Machine-learning estimates, not calculations

β-Ga2O3, nearest-neighbor pair of a H atom at an interstitial site and Se substituting for O; ML-estimated HSE06; binding energy (positive if they attract) (Se_O(0) + H_i(+1) → Se_O–H_i(+1)): 0.04 eV
ZrO2 [P42/nmc], C hopping via vacancies, tetragonal, on O's site, paired with a vacancy of O, charge +2; surrogate HSE06; diffusion barrier: 1.45 eV
zircon (ZrSiO4), one Ti atom in place of a host Zr atom as a nearest neighbour of one Ti atom in place of a host Si atom; ML-estimated HSE06 (remark: shallow levels aren't counted); transition level above valence band (0/-1): 3.85 eV
hafnon, HfSiO4, Cl atom at an interstitial site beside B replacing a Si atom; surrogate HSE06 (remark: shallow levels aren't counted); depth of the 0/-1 level below the CBM: 3.06 eV
bulk hexagonal BN, 1NN complex of substitutional Ga on the B site with one Al atom in place of a host B atom; ML-HSE06; binding energy (positive if they attract) (between neutral defects): -0.1 eV
wurtzite BeO, Se on the O site next to Si at an O site; ML-predicted HSE06; stabilization energy of the pair in Se_O(0) + Si_O(-2) → Se_O–Si_O(-2): 0.93 eV
C [Fd-3m], Na_i interstitial beside a Zn_C substitution; ML-HSE06; energy released by the reaction Zn_C(0) + Na_i(+1) → Zn_C–Na_i(+1): 1.68 eV
cubic Y2O3 [Ia-3], Hf replacing an Y atom paired with a Mn atom occupying an Y site; ML-estimated HSE06; binding energy (positive if they attract) (between neutral defects): 3.16 eV